formula, theory, remark, separation work [J m-2]
interface between iron(110) and strontium fluoride (110), ML-r2SCAN+rVV10, this method failed a lab check, 0.6
Ga(010) on V-ended V3Si(001) (A15 structure), ML-r2SCAN+rVV10, this method failed a lab check, 3.1